Estimates for ideal, clean interfaces

We ran ML-predicted r2SCAN+rVV10 on CaMg<sub>2</sub>N<sub>2</sub>(0001)/CsCuO(010) and found that its work per unit area to separate the interface into two free surfaces is 0.54 J m-2.
When CaGeN<sub>2</sub>(001)/LaFeO<sub>3</sub>(100) is calculated with ML-predicted r2SCAN+rVV10, the work per unit area to separate the interface into two free surfaces is 1.68 J m-2.